# ML estimates

## hexagonal Mn2TeCl2 (space group P63/mmc), (10-10) face, from the bulk band edges
ML-r2SCAN+rVV10 results
IP: 5.5 eV

## SrCa(CO3)2 (space group P321), (20-21) surface, from the bulk band edges
ML-HSE06 results
IP: 7.2 eV